At the ML model of the study of adsorption in HSE06+D4 (starting from r2SCAN's structures) level, the (001) surface of Hf2Ta33BC24N11 (P2/m) shows an adsorption energy of H by HSE06+D4 of -0.35 eV.
At the ML model of the study of adsorption in HSE06+D4 (starting from r2SCAN+rVV10's structures) level, the (110) surface of ZnCd2Si3As6 (I-42d) shows an adsorption energy of S by HSE06+D4 of -0.46 eV.
According to ML-r2SCAN meta-GGA, a (101)-oriented surface of ScBeSb (P4/nmm) has an adsorption energy of CO by r2SCAN of -1.84 eV.
At the ML model of the study of adsorption in HSE06 (starting from r2SCAN+rVV10's structures) level, the (011) surface of GeRuTe (P21/c) shows an adsorption energy of O by HSE06 of 0.74 eV.